Estimated by a model fitted to DFT

Within estimated HSE06, the S-on-Si substitution immediately neighbouring As on the Ge sublattice in zinc-blende SiGe (space group F-43m) (an ordered alloy) is found to have a binding energy of the 0 complex of 0.96 eV.
Within ML-estimated HSE06, one Cl atom in place of a host Si atom and the Mn_i defect side by side in diamond cubic Si is found to have a defect-pair binding energy for Cl_Si(0) + Mn_i(0) → Cl_Si–Mn_i(0) of 1.85 eV.
Nb on Al's site next to a vacancy of O in α-Al2O3 was studied in ML-predicted HSE06, where its energy lowering upon pairing, Nb_Al(+1) + v_O(+1) → Nb_Al–v_O(+2) equals 0.94 eV.
Within ML-HSE06, a complex of a Lu_C substitution and a lithium atom at an interstitial site in 4H-SiC (remark: shallow levels aren't counted) is found to have a +3/+2 thermodynamic level (from VBM) of 0.33 eV.
P at a site normally held by O immediately neighbouring Mg on the Zr sublattice in monoclinic ZrO2 was studied in estimated HSE06, where its neutral-state association energy equals 4.28 eV.
Within ML-predicted HSE06, Fe_i^+1 in HfO2 (polar orthorhombic) is found to have an activation energy for migration of 2.2 eV.
A vacancy on the Sb site next to a Li interstitial in cubic GaSb was studied in ML-predicted HSE06, where its binding energy in the neutral charge state equals 1.26 eV.
One Re atom in place of a host B atom directly beside Cl occupying one N site in zinc-blende BN was studied in estimated HSE06 (remark: shallow levels aren't counted), where its transition level above valence band (0/-1) equals 5.43 eV.
Within estimated HSE06, B on In's site next to Si on In's site in crystalline InGaZnO4, with Ga and Zn ordered in rows is found to have a binding energy in the neutral charge state of 0.41 eV.
Within surrogate HSE06, tellurium at an oxygen site beside niobium substituting for gallium in β-Ga2O3 is found to have a binding energy (positive if they attract) (between neutral defects) of 0.25 eV.
Within estimated HSE06, a complex of a Be atom occupying an In site and a Na interstitial in zinc-blende InP (space group F-43m) is found to have a binding energy when E_F lies at the valence band's top of 0.39 eV.
Si occupying one O site immediately neighbouring one N atom in an interstitial position in rutile TiO2 (space group P42/mnm) was studied in surrogate HSE06, where its binding energy (positive if they attract) (Si_O(+6) + N_i(+1) → Si_O–N_i(+7)) equals 0.42 eV.
A complex of the Cr interstitial and a single Zn interstitial at nearest-neighbour separation in zincite (ZnO) was studied in ML-estimated HSE06, where its binding energy in the neutral charge state equals 0.83 eV.
A nearest-neighbor pair of germanium at a carbon site and substitutional fluorine on the carbon sublattice in diamond was studied in surrogate HSE06, where its pair binding energy for a Fermi level at mid-gap equals 2.65 eV.
Within ML-estimated r2SCAN, the +2 state of the interstitial Zr atom in fluorite CaF2 is found to have a hopping barrier for long-range diffusion of 2.07 eV.
Substitutional Mg on the La sublattice paired with an extra, interstitial O atom in A-type La2O3 was studied in estimated HSE06, where its reaction energy gain for Mg_La(-1) + O_i(+2) → Mg_La–O_i(+1) equals 0.91 eV.